According to ML-r2SCAN+rVV10, Ge and Sb on each other's sites in GeSb2S4 in R3m (charge: 0) has a swap energy ΔE_swap for two nearby atoms of -0.13 eV.
At the ML-r²SCAN level, Ir/W site exchange in Rb₂W₃O₉(IrO₃) in P31c, No. 159 (charge: 0) shows a swap energy ΔE_swap for two nearby atoms of 0.83 eV.
According to ML-r²SCAN, Pt/Al site exchange in NbAlPtI₂O₁₁ in P4₂nm, No. 102 (charge: 0) has a swap energy ΔE_swap for two nearby atoms of 0.78 eV.
According to ML-r²SCAN, Au/Sn site exchange in SrAuSn₃ in I4mm, No. 107 (charge: 0) has a swap energy ΔE_swap for two nearby atoms of 0.44 eV.
At the ML-r²SCAN level, Al/Zr site exchange in Zr₂Ta₃AlPdN₂ in Pm, No. 6 (charge: 0) shows a swap energy ΔE_swap for two nearby atoms of 2.37 eV.
According to ML-r²SCAN, Hf/B site exchange in B₂HfIn₉ in P4/mmm, No. 123 (charge: 0) has a swap energy ΔE_swap for two nearby atoms of 1.66 eV.
According to ML-r²SCAN, Lu and Au on each other's sites in Lu5Pd2Au in P4/ncc (charge: 0) has a swap energy ΔE_swap for two nearby atoms of 2.14 eV.
According to ML-r2SCAN+rVV10, Mg/Zn site exchange in MgZnSe₂ in I4̄2d, No. 122 (charge: 0) has a swap energy ΔE_swap for two nearby atoms of 0.01 eV.
According to ML-r2SCAN+rVV10, Bi/Te site exchange in bismuth telluride in R3̄m, No. 166 (charge: 0) has a swap energy ΔE_swap for two nearby atoms of 1.26 eV.
At the ML-r²SCAN level, Ga/V site exchange in V₃GaC in R3̄m, No. 166 (charge: 0) shows a swap energy ΔE_swap for two nearby atoms of 3.04 eV.
According to ML-r²SCAN, Sr/P site exchange in Sr₃P₂C₄ in C2, No. 5 (charge: 0) has a swap energy ΔE_swap for two nearby atoms of 5.56 eV.
According to ML-r²SCAN, Mn/B site exchange in Mn₂BSi in F4̄3m, No. 216 (charge: 0) has a swap energy ΔE_swap for two nearby atoms of 2.64 eV.
According to ML-r2SCAN+U, Mn/In site exchange in Mn₂In₂O₇ in Fd3̄m, No. 227 (charge: 0) has a swap energy ΔE_swap for two nearby atoms of 3.00 eV.
At the ML-r²SCAN level, Ga and Pt on each other's sites in GaPt5Ge in P4/mmm (charge: 0) shows a swap energy ΔE_swap for two nearby atoms of 1.69 eV.
According to ML-r²SCAN, Sb/Ba site exchange in Ba₉Sb₃N₂ in P3̄m1, No. 164 (charge: 0) has a swap energy ΔE_swap for two nearby atoms of 3.76 eV.
According to ML-r²SCAN, Au/In site exchange in ScAu₄In in Cmmm, No. 65 (charge: 0) has a swap energy ΔE_swap for two nearby atoms of 0.61 eV.
According to ML-r²SCAN, Nb and Fe on each other's sites in NbFe2 in P6222 (charge: 0) has a swap energy ΔE_swap for two nearby atoms of 0.91 eV.
At the ML-r²SCAN level, Ni/Lu site exchange in LuNi₅ in P6/mmm, No. 191 (charge: 0) shows a swap energy ΔE_swap for two nearby atoms of 3.56 eV.
At the ML-r²SCAN level, Pt/Nb site exchange in NbPt in I4₁md, No. 109 (charge: 0) shows a swap energy ΔE_swap for two nearby atoms of 2.11 eV.
At the ML-r2SCAN+rVV10 level, F/H site exchange in AsHF₄ in P2₁/c, No. 14 (charge: 0) shows a swap energy ΔE_swap for two nearby atoms of 0.48 eV.
At the ML-r²SCAN level, Sr/Nb site exchange in Sr₅Nb₄O₁₅ in P3̄m1, No. 164 (charge: 0) shows a swap energy ΔE_swap for two nearby atoms of 3.43 eV.
According to ML-r2SCAN+U, Al/Sb site exchange in LuSb₃Al₄O₁₂ in Im3̄, No. 204 (charge: 0) has a swap energy ΔE_swap for two nearby atoms of 3.35 eV.
According to ML-r²SCAN, Al and Mn on each other's sites in Mn3AlC in R-3m (charge: 0) has a swap energy ΔE_swap for two nearby atoms of 1.31 eV.
At the ML-r²SCAN level, Ca/In site exchange in Ca₉Al₂In₃ in Pmmm, No. 47 (charge: 0) shows a swap energy ΔE_swap for two nearby atoms of 1.33 eV.
At the ML-r²SCAN level, Zn/Nd site exchange in Nd₂Zn₂O₅ in Pna2₁, No. 33 (charge: 0) shows a swap energy ΔE_swap for two nearby atoms of 1.79 eV.
According to ML-r²SCAN, Ca and Sr on each other's sites in CaSr3(TeO3)4 in R32 (charge: 0) has a swap energy ΔE_swap for two nearby atoms of 0.02 eV.
According to ML-r²SCAN, Co/Ni site exchange in Co₈CuNi₇P₃₂ in R3̄m, No. 166 (charge: 0) has a swap energy ΔE_swap for two nearby atoms of 0.14 eV.
According to ML-r²SCAN, Ca and La on each other's sites in CaLaN in P4/nmm (charge: 0) has a swap energy ΔE_swap for two nearby atoms of 0.20 eV.
According to ML-r²SCAN, Nb/Hf site exchange in HfNb₂O₇ in P2₁/c, No. 14 (charge: 0) has a swap energy ΔE_swap for two nearby atoms of 1.26 eV.
According to ML-r²SCAN, Ba/Zn site exchange in Ba₄AlZn₂Ge₃ in P4/m, No. 83 (charge: 0) has a swap energy ΔE_swap for two nearby atoms of 2.37 eV.
At the ML-r²SCAN level, C/B site exchange in U₂BAs₃C₂ in C2, No. 5 (charge: 0) shows a swap energy ΔE_swap for two nearby atoms of 1.69 eV.
According to ML-r²SCAN, Ge/Si site exchange in Cd₂GeSiP₄ in I4̄, No. 82 (charge: 0) has a swap energy ΔE_swap for two nearby atoms of 0.08 eV.